Estimates from a network trained on simulations for materials that may not exist (not simulated directly).

ML-r2SCAN meta-GGA gives Sn2In3IrCa3 in P-62m a modulus of elasticity in shear of 31.9 GPa.
ML-r2SCAN meta-GGA predicts that AgScSe2 in P212121 has a modulus of elasticity in shear of 22.8 GPa.